monoclinic CsHgGaTe$_{3}$ (C2/c), carriers: holes by ML-HSE06 with spin-orbit coupling where it matters, averaged at 300 K, over all directions → ⟨m$_{h}$*⟩ (HSE06) 0.58 m_e
C4HBr2NO2 (P21/c) by ML-r²SCAN+rVV10 → effective mass of holes 4.0 m_e
triclinic Sr$_{3}$Cr$_{2}$O$_{8}$ (P1) by ML-r²SCAN+U → effective mass of holes 8.2 m_e
FrMnAlF6 (Imma) by ML-r²SCAN+U → effective mass of holes 23.7 m_e
monoclinic PbYAgS$_{3}$ (C2/m) by ML-r²SCAN+rVV10 → effective mass of holes 0.52 m_e
monoclinic NpFeCoH$_{2}$Br$_{8}$ (C2) by ML-r²SCAN+U+rVV10 → effective mass of holes 9.5 m_e
triclinic FeTe$_{5}$O$_{12}$ (P1) by ML-r²SCAN+U → effective mass of holes 21.5 m_e
monoclinic Tl$_{2}$In$_{3}$Br$_{5}$ (C2/m) by ML-r²SCAN+rVV10 → effective mass of holes 0.39 m_e
orthorhombic MgB$_{2}$C$_{2}$ (Cmce) by ML-r2SCAN meta-GGA → effective mass of holes 0.64 m_e
MgSc2Zr4O12 (P-1) by ML-r2SCAN meta-GGA → effective mass of holes 3.8 m_e
rhombohedral KSi$_{6}$TcO$_{6}$ (R$\bar{3}$m) by ML-r2SCAN meta-GGA → effective mass of holes 1.04 m_e
Na3ScAl2S6 (C2/m) by ML-r2SCAN meta-GGA → effective mass of holes 0.92 m_e
CdSe (F-43m) by ML-r²SCAN+rVV10, averaged at 300 K → mean hole effective mass m$_{h}$* 0.75 m_e
orthorhombic BaCoIO$_{6}$ (P2$_{1}$2$_{1}$2) by ML-r2SCAN meta-GGA → effective mass of holes 16.0 m_e
TlGeSe3 (P21/c) by ML-HSE06 with spin-orbit coupling where it matters, averaged at 300 K, over all directions → ⟨m$_{h}$*⟩ (HSE06) 1.00 m_e
monoclinic Rb$_{2}$AgF$_{4}$ (P2$_{1}$/c) by ML-r2SCAN meta-GGA → effective mass of holes 15.9 m_e
triclinic TaNb$_{6}$InO$_{19}$ (P$\bar{1}$) by ML-r2SCAN meta-GGA → effective mass of holes 5.8 m_e
rhombohedral Rb$_{3}$ZnSbSe (R3m) by ML-r2SCAN meta-GGA → effective mass of holes 1.99 m_e
monoclinic MgAuInSe$_{3}$ (Cm) by ML-HSE06 with spin-orbit coupling where it matters, averaged at 300 K, over all directions → ⟨m$_{h}$*⟩ (HSE06) 0.54 m_e
orthorhombic Ca$_{2}$CdP$_{2}$ (Cmc2$_{1}$) by ML-r2SCAN meta-GGA → effective mass of holes 0.55 m_e
monoclinic Tl$_{2}$MgMnCl$_{6}$ (P2$_{1}$/c) by ML-r²SCAN+U+rVV10 → effective mass of holes 2.79 m_e
monoclinic MgSi$_{3}$Ni$_{2}$Ge$_{3}$O$_{15}$ (Cc) by ML-r2SCAN meta-GGA → effective mass of holes 12.2 m_e
orthorhombic CsNaWOF$_{6}$ (Cmc2$_{1}$) by ML-r2SCAN meta-GGA → effective mass of holes 27.0 m_e
orthorhombic Mg$_{2}$Cu$_{2}$ReAs$_{4}$Cl$_{10}$ (Pbcm) by ML-r²SCAN+rVV10 → effective mass of holes 4.1 m_e
monoclinic C$_{12}$H$_{18}$As$_{4}$Se$_{2}$ (C2/c) by ML-r²SCAN+rVV10 → effective mass of holes 3.3 m_e
triclinic C$_{6}$H$_{10}$Ag$_{2}$Br$_{2}$Be$_{2}$S$_{2}$ (P$\bar{1}$) by ML-r²SCAN+rVV10 → effective mass of holes 3.01 m_e
baryte (BaSO$_{4}$) by ML-r²SCAN, without spin-orbit coupling, averaged at 300 K, over all directions → mean hole effective mass m$_{h}$* 6.3 m_e
orthorhombic Li$_{5}$CrI$_{8}$ (Cmmm) by ML-r²SCAN+U → effective mass of holes 1.24 m_e
ZnWSiN4 (R-3) by ML-r2SCAN meta-GGA → effective mass of holes 2.17 m_e
Si24H22CoN8O4S2 (P-1) by ML-r²SCAN+rVV10 → effective mass of holes 9.8 m_e
monoclinic Th$_{2}$RhIrBi$_{2}$ (Pm) by ML-r2SCAN meta-GGA → effective mass of holes 0.40 m_e
trigonal K$_{3}$CsGe$_{2}$O$_{9}$ (P$\bar{3}$m1) by ML-r2SCAN meta-GGA → effective mass of holes 8.0 m_e